Approximate values from a learned model for real and hypothetical materials.

1. NiInS (No. 31): ML-hybrid DFT (HSE06) predicted bandgap energy 0.0 eV
2. interface of Al₀.₂₅Ga₀.₇₅As₀.₈₇₅Sb₀.₁₂₅ with GaAs, strained to GaAs (001): ML-HSE06 + spin-orbit coupling (remark: this method failed a lab check) VBM of the first layer relative to the second layer 0.1 eV
3. GaSiSb₂Te₂As₃ (No. 35): ML-r2SCAN+rVV10 electron effective mass 0.3 m_e
4. K₃Tl(SeO₄)₂ (No. 164): ML-DFT (r2SCAN) (remark: without LO-TO splitting) highest Γ-point phonon frequency 921 cm^-1
5. ZrCu₂Ge₂ (No. 139): ML-r2SCAN+rVV10 bulk modulus 141 GPa
6. NaLiSb₂S₄ (No. 15), neutral S vacancy defect, under sulfur-rich conditions: ML-DFT (r2SCAN) energy of formation 1.6 eV
7. HgCdTe₂ (No. 1), Li substitutional on Cd, growth conditions most conducive to defect formation: ML-r2SCAN+rVV10 with HSE06 band edges (remark: further charges may be stable) energy of defect formation with the Fermi level at the gap centre 0.2 eV
8. LiZnBS3 (Cc): ML-hybrid DFT (HSE06) optical permittivity ε_opt 4.6
9. film of ZrAl₃ on InP (110): ML-DFT (r2SCAN) interfacial energy γ 0.8 J/m²
10. SiSe2 (P21/c), interstitial Si: ML-hybrid DFT (HSE06) (remark: further charges may be stable) trap level Et − Ev (0/-1) 2.4 eV
11. interface between Mg (0001) and Al₂O₃ (112̄0) (corundum structure): ML-r2SCAN+rVV10 (remark: this method failed a lab check) ideal work of separation (W_sep) 1.0 J/m²
12. RbGaPo₂ (No. 15), at 300 kelvin: ML-r2SCAN+rVV10 lattice thermal conductivity κl in the absence of isotopic disorder 0.6 W/(m K)